Calculated results with some random noise added

Formula & Symmetry & System & Functional & Result \\
\hline
silicon & - & B at a site normally held by Si and interstitial Na side by side & approximate HSE06 & E_B (neutral) 1.48 eV \\
monoclinic HfO2 & - & substitutional La on the Hf site as a nearest neighbour of the V_O defect & approximate HSE06 & charge-conserving binding energy for La_Hf(-1) + v_O(+2) → La_Hf–v_O(+1) 1.69 eV \\
beta-Ga2O3 & C2/m & Cl_O-Ti_Ga complex & approximate HSE06 & E_B (neutral) 0.35 eV \\